Estimated by a model fitted to DFT

According to ML-r2SCAN+rVV10, F$\bar{4}$3m TiCoSb(110)/Fm$\bar{3}$m K$_{2}$Te(111) has an ideal work of separation (W$_{sep}$) of 0.5 J/m^2. At the ML-r2SCAN+rVV10 level, P$\bar{3}$m1 Co$_{2}$AlSi$_{2}$(11$\bar{2}$0)/Pnma SrRuO$_{3}$(100) shows an ideal work of separation (W$_{sep}$) of 2.2 J/m^2. At the ML-r2SCAN+rVV10 level, P6/mmm LaZn$_{5}$(10$\bar{1}$0)/I4/mmm NbPd$_{3}$(001) shows an ideal work of separation (W$_{sep}$) of 3.4 J/m^2. According to ML-r2SCAN+rVV10, Fm-3m ZrC(100) on I4/mmm VNi3(001) has an ideal work of separation (W$_{sep}$) of 4.5 J/m^2.